Within ML-r2SCAN, zirconium diarsenide (space group Pnnm) is found to have an imaginary part of the interband dielectric function at 0.5 eV of 30.

Ba4Al2InGa4 (space group Cmme) was studied in ML-r2SCAN, where its imaginary part of the interband dielectric function at 0.5 eV equals 33.

Ca2CuBi2 (space group C2/m) was studied in ML-r²SCAN+rVV10, where its imaginary part of the interband dielectric function at 0.5 eV equals 9.

Within ML-r2SCAN, Ba2PtAu3Ti4 (space group P-4m2) is found to have an imaginary part of the interband dielectric function at 0.5 eV of 58.

Within ML-r2SCAN, dihafnium sulfide (space group P4_2/mnm) is found to have an imaginary part of the interband dielectric function at 0.5 eV of 38.

AgCaGe3 (space group Cmmm) was studied in ML-r2SCAN, where its imaginary part of the interband dielectric function at 0.5 eV equals 42.

Within ML-r2SCAN, ScBa2Zn2Ga2 (space group R-3m) is found to have an imaginary part of the interband dielectric function at 0.5 eV of 33.

Within ML-r2SCAN, Sr2IrC2 (space group I4/mmm) is found to have an imaginary part of the interband dielectric function at 0.5 eV of 9.

Ba2Pd3Al4Ge (space group P-4m2) was studied in ML-r2SCAN, where its imaginary part of the interband dielectric function at 0.5 eV equals 74.

Within ML-r2SCAN, Y3NbIn4SnPd2 (space group R3m) is found to have an imaginary part of the interband dielectric function at 0.5 eV of 33.

Within ML-r2SCAN, BaSrAl2Ge2 (space group P-3m1) is found to have an imaginary part of the interband dielectric function at 0.5 eV of 9.

Ca2Ir2In3 (space group C2/m) was studied in ML-r2SCAN, where its imaginary part of the interband dielectric function at 0.5 eV equals 56.